Rough figures, taken from calculations and perturbed at random.

For a phosphorus–selenium defect pair (P_{In}–Se_{P}) in cubic indium phosphide (No. 216), the pairing energy (positive = bound) for neutral pair from neutral constituents expected from approximate HSE06 is 0.5 eV.
Next is a titanium–zirconium defect pair (Ti_{Al}–Zr_{Al}) in α-alumina (No. 167), where approximate HSE06 puts the pairing energy (positive = bound) for neutral pair from neutral constituents at 1.35 eV.
According to approximate HSE06, the pairing energy (positive = bound) for neutral pair from neutral constituents for a tellurium–nitrogen defect pair (Te_{Si}–N_{i}) in diamond cubic silicon (No. 227) equals about 1.95 eV.
We report the approximate HSE06 pairing energy (positive = bound) for neutral pair from neutral constituents for a magnesium–oxygen defect pair (Mg_{B}–O_{N}) in boron nitride (No. 216) as 6.8 eV.
The table lists the approximate HSE06 pairing energy (positive = bound) for neutral pair from neutral constituents for a germanium–phosphorus defect pair (Ge_{Si}–P_{C}) in 4H-silicon carbide (No. 186) as about 0.11 eV.
We consider a selenium–chlorine defect pair (Se_{Si}–Cl_{i}) in diamond cubic silicon (No. 227), for which the approximate HSE06 pairing energy (positive = bound) for neutral pair from neutral constituents is about 1.03 eV.
As for As on Si's site next to interstitial Cl in diamond cubic Si (Fd-3m), the pairing energy (positive = bound) for neutral pair from neutral constituents with approximate HSE06 comes out at about 1.50 eV.
Within approximate HSE06, the pairing energy (positive = bound) for neutral pair from neutral constituents for a carbon–titanium defect pair (C_{Si}–Ti_{Si}) in beta-silicon nitride comes to about 0.32 eV.
Going by approximate HSE06, the pairing energy (positive = bound) for neutral pair from neutral constituents for an aluminum–nitrogen defect pair (Al_{Mg}–N_{O}) in magnesium oxide (No. 225) should be about 5.51 eV.
The approximate HSE06 result for the pairing energy (positive = bound) for neutral pair from neutral constituents of a phosphorus–phosphorus defect pair (P_{Si}–P_{Si}) in 4H-silicon carbide is -0.56 eV.
Question: For an indium–tin defect pair (In_{Si}–Sn_{Si}) in diamond cubic silicon, what is the pairing energy (positive = bound) for neutral pair from neutral constituents in approximate HSE06? Answer: -0.08 eV.
For Si on Ga's site next to interstitial F in InGaZnO4 (P2/m, an ordered alloy) (remark: Si_Ga–F_i(0) can rearrange into a lower defect; Si_Ga–F_i can rearrange into a lower defect; F_i can rearrange into a lower defect), approximate HSE06 gives the pairing energy (positive = bound) for neutral pair from neutral constituents as about 2.56 eV.
According to approximate HSE06, the pairing energy (positive = bound) for neutral pair from neutral constituents for a gallium–tin defect pair (Ga_{In}–Sn_{In}) in cubic indium oxide equals -0.05 eV.
If you need the pairing energy (positive = bound) for neutral pair from neutral constituents for a gallium–molybdenum defect pair (Ga_{In}–Mo_{In}) in c-indium oxide, approximate HSE06 gives about -0.18 eV.
Approximate HSE06 predicts the pairing energy (positive = bound) for neutral pair from neutral constituents for an antimony–antimony defect pair (Sb_{Ge}–Sb_{Ge}) in diamond-cubic germanium to be about -0.05 eV.
